{"formula": "amorphous Cu51Mg25Si18Ca6 oxide", "xc": "ML-DFT (r2SCAN)", "remark": "a learned potential made the glass", "εs": 10}
{"formula": "a-B49.2O5.1N45.8", "xc": "ML-DFT (r2SCAN)", "remark": "a learned potential made the glass", "εs": 5.7}
{"formula": "a-Pb28.6Ta12.2O59.2", "xc": "ML-DFT (r2SCAN)", "remark": "a learned potential made the glass", "εs": 22}
{"formula": "a-Si24.1Zr3.3W3.3B2O67.4", "xc": "ML-DFT (r2SCAN)", "remark": "a learned potential made the glass", "εs": 5.0}
{"formula": "a-(Zr0.75Si0.25)O2", "xc": "ML-DFT (r2SCAN)", "remark": "a learned potential made the glass", "εs": 17}
{"formula": "a-Hf26.1Zn6.6W2.1O65.2", "xc": "ML-DFT (r2SCAN)", "remark": "a learned potential made the glass", "εs": 18}
{"formula": "a-Zr20.8Si17.7O30.8N30.8", "xc": "ML-DFT (r2SCAN)", "remark": "a learned potential made the glass", "εs": 18}
{"formula": "amorphous iron-tellurium-selenium-sulfur (41 at.% Fe, 31 at.% Te, 18 at.% Se and 10 at.% S)", "xc": "ML-DFT (r2SCAN)", "remark": "a learned potential made the glass", "εs": 18}
{"formula": "a-IGZO (In:Zn:Ga = 55:31:14)", "xc": "ML-DFT (r2SCAN)", "remark": "a learned potential made the glass", "εs": 15}
{"formula": "amorphous Ga/Zn-doped SnO2 (19 cation % Ga and 4 cation % Zn)", "xc": "ML-DFT (r2SCAN)", "remark": "a learned potential made the glass", "εs": 14}
{"formula": "amorphous Si/W-doped SnO2 (13 cation % Si and 5 cation % W)", "xc": "ML-DFT (r2SCAN)", "remark": "a learned potential made the glass", "εs": 13}
{"formula": "amorphous hafnium-indium-tellurium (31 at.% Hf, 14 at.% In and 55 at.% Te)", "xc": "ML-DFT (r2SCAN)", "remark": "a learned potential made the glass", "εs": 22}
{"formula": "a-La17.7Si12.1Al9.9B3.5O28.4N28.4", "xc": "ML-DFT (r2SCAN)", "remark": "a learned potential made the glass", "εs": 17}
{"formula": "amorphous Zr42Hf27La22Nb9 oxide", "xc": "ML-DFT (r2SCAN)", "remark": "a learned potential made the glass", "εs": 23}
{"formula": "a-Si24.5La6.6Ba3.3K2.2O63.4", "xc": "ML-DFT (r2SCAN)", "remark": "a learned potential made the glass", "εs": 8}
{"formula": "amorphous molybdenum-selenium (51 at.% Mo and 49 at.% Se)", "xc": "ML-DFT (r2SCAN)", "remark": "a learned potential made the glass", "εs": 15}
{"formula": "a-Si:H (44 at.% H, 1.776 g/cm3)", "xc": "ML-DFT (r2SCAN)", "remark": "a learned potential made the glass", "εs": 9}
{"formula": "amorphous indium-tantalum-germanium-sulfur (26 at.% In, 14 at.% Ta, 37 at.% Ge and 23 at.% S)", "xc": "ML-DFT (r2SCAN)", "remark": "a learned potential made the glass", "εs": 26}
{"formula": "a-B27.8Hf15O28.6N28.6", "xc": "ML-DFT (r2SCAN)", "remark": "a learned potential made the glass", "εs": 11}
{"formula": "amorphous Si57Al26Mg17 oxide", "xc": "ML-DFT (r2SCAN)", "remark": "a learned potential made the glass", "εs": 5.7}
{"formula": "amorphous Hf/B-doped SiO2 (17 cation % Hf and 7 cation % B)", "xc": "ML-DFT (r2SCAN)", "remark": "a learned potential made the glass", "εs": 5.1}
{"formula": "a-In22.7W5.4Ga4.7Sn3.2O63.9", "xc": "ML-DFT (r2SCAN)", "remark": "a learned potential made the glass", "εs": 16}
{"formula": "amorphous Sn39In37Al24 oxide", "xc": "ML-DFT (r2SCAN)", "remark": "a learned potential made the glass", "εs": 14}
{"formula": "a-Al18.6Ge14.9Zr2.9O63.6", "xc": "ML-DFT (r2SCAN)", "remark": "a learned potential made the glass", "εs": 9}
{"formula": "a-Ta14.2Hf9.9Ge6.8O69", "xc": "ML-DFT (r2SCAN)", "remark": "a learned potential made the glass", "εs": 15}
{"formula": "amorphous B50N21H29 at 2.172 g/cm³", "xc": "ML-DFT (r2SCAN)", "remark": "a learned potential made the glass", "εs": 8}
{"formula": "a-Si15.6Al11.5B8.6Zn1.5O62.8", "xc": "ML-DFT (r2SCAN)", "remark": "a learned potential made the glass", "εs": 4.9}
{"formula": "a-Si17.2P10.9Zn5O66.8", "xc": "ML-DFT (r2SCAN)", "remark": "a learned potential made the glass", "εs": 4.7}
{"formula": "a-Ta19.4Zn6.2Mg5.9Bi3.1O65.3", "xc": "ML-DFT (r2SCAN)", "remark": "a learned potential made the glass", "εs": 18}
{"formula": "a-Al13.7Si12.7Ge6P2.8O64.9", "xc": "ML-DFT (r2SCAN)", "remark": "a learned potential made the glass", "εs": 5.4}
{"formula": "a-B18.6Si17.9O63.6", "xc": "ML-DFT (r2SCAN)", "remark": "a learned potential made the glass", "εs": 3.6}
{"formula": "amorphous Ge75Si25 oxynitride with 35% N", "xc": "ML-DFT (r2SCAN)", "remark": "a learned potential made the glass", "εs": 8}